Calculated results with some random noise added

We ran approximate HSE06 on the +1 state of diffusing K interstitials in MoS2 (P63/mmc) (bulk 2H) (remark: r2SCAN's barrier changed by -0.35 eV from the smaller supercell to the larger, so it may not be converged in the cell's size) and found that its long-range migration barrier (within the (0 0 1) plane) is 0.73 eV. When the Si interstitial, q = +4 in Al2O3 (θ-phase) is calculated with approximate r2SCAN (remark: In r2SCAN a form with the displaced host atom further from the guest, or the host further rearranged, lies up to 0.2 eV below the lowest compact form), the long-range migration barrier (along [0 1 0]) is 1.32 eV. We ran approximate r2SCAN on Ge_int in charge state 0 in monoclinic ZrO2 and found that its energy barrier for diffusion (excluding formation) (within the (1 0 0) plane) is 2.51 eV. When Zn(Ga) diffusing via V(Ga) in the -4 charge state in GaSb (zinc-blende) is calculated with approximate r2SCAN (remark: The guest and the vacancy have formal charges of one sign, so they may repel, and be kept together only by the definition), the migration energy (in all three dimensions) is 1.63 eV.